## NaUI4Br2 (C2)
ML-r²SCAN+U+rVV10 results
hole effective mass m_p*: 2.8 mₑ

## beta-CoB4O7
ML-r²SCAN+U results
hole effective mass m_p*: 10 mₑ

## rhombohedral CsAg2SbCl6 (R3)
ML-r²SCAN+rVV10 results
hole effective mass m_p*: 1.7 mₑ

## rhombohedral AcHIBr (R3m)
ML-r²SCAN+rVV10 results
hole effective mass m_p*: 2.1 mₑ

## tetragonal Rb5HI4 (P4/m)
ML-r²SCAN+rVV10, without spin-orbit coupling, averaged at 300 K, over all directions results
direction-averaged hole mass: 9 mₑ

## orthorhombic Bi4As2S3 (Pnma)
ML-r²SCAN+rVV10 results
hole effective mass m_p*: 0.6 mₑ

## rhombohedral La4Sc2Ge3Mo3O24 (R3)
ML-DFT-r2SCAN results
hole effective mass m_p*: 7 mₑ

## tetragonal Ba2ZrO4 (I4/mmm)
ML-r²SCAN, without spin-orbit coupling, averaged at 300 K, over all directions results
direction-averaged hole mass: 2.1 mₑ

## Be5Sb2Te4 (P1)
ML-r²SCAN+rVV10 results
hole effective mass m_p*: 0.4 mₑ

## Ca4GaNbO8 (P21/c)
ML-DFT-r2SCAN results
hole effective mass m_p*: 8 mₑ

## tetragonal PbTl2Cl8 (I422)
ML-r²SCAN+rVV10 results
hole effective mass m_p*: 2.5 mₑ

## orthorhombic Sc3InS6 (Pnnm)
ML-DFT-r2SCAN results
hole effective mass m_p*: 1.0 mₑ